ML-r2SCAN+rVV10 gives monoclinic NaScGe2S6 [C2/c, No. 15] a modulus of elasticity in shear of 19.3 GPa.
ML-DFT-r2SCAN gives trigonal Au2Ti4N3 [P-3m1, No. 164] a modulus of elasticity in shear of 88 GPa.
ML-DFT-r2SCAN predicts that tetragonal Al5Pd9Ge7 [I4mm, No. 107] has a modulus of elasticity in shear of 40.7 GPa.
ML-DFT-r2SCAN predicts that monoclinic Ag6Zn3Al [P21/m, No. 11] has a modulus of elasticity in shear of 27.1 GPa.